Machine-learning estimates, not calculations

compound  space group  system  functional  result
monoclinic hafnium(IV) oxide  P21/c  Cu-O pair (Cu_i–O_i)  surrogate hybrid DFT (HSE06)  pairing energy for Cu_i•• + O_i× → (Cu_i–O_i)•• (energy cost of separating the pair) 0.26 eV
β-carborundum  -  Si-vacancy pair (Si_C–V_Si)  ML-hybrid DFT (HSE06)  pairing energy for Fermi level in the middle of the gap (energy cost of separating the pair) 2.59 eV